Machine-learning estimates, not calculations

| crystal | method | remark | separation work [J m-2] |
|---|---|---|---|
| Ag(110) (Fm-3m)/GdVO4(110) (I41/amd) | estimated r2SCAN+rVV10 | this method failed a lab check: work of separation | 0.7 |
| TaAs(103) (I41md)/InTe(111) (Fm-3m) | estimated r2SCAN+rVV10 | - | 1.1 |
| HfTe3(001) (P21/m)/HfZrO4(001) (P21) [ferroelectric hafnia (100)] | estimated r2SCAN+rVV10 | this method failed a lab check: work of separation | 0.34 |
| Ti6O(0001) (P-31c)/TiTe2(0001) (P-3m1) | estimated r2SCAN+rVV10 | - | 2.13 |
| Ag(111) (Fm-3m)/CdS(110) (F-43m) | estimated r2SCAN+rVV10 | this method failed a lab check: work of separation | 0.9 |
| HoTe(100) (Fm-3m)/Ag3AsS3(11-20) (R3c) | estimated r2SCAN+rVV10 | this method failed a lab check: work of separation | 1.06 |
| HoHg(110) (Pm-3m)/TiAl(101) (P4/mmm) | estimated r2SCAN+rVV10 | - | 2.51 |
| R32 Ni3S2(10-11) on I4/mmm ZrH2(101) | estimated r2SCAN+rVV10 | - | 1.85 |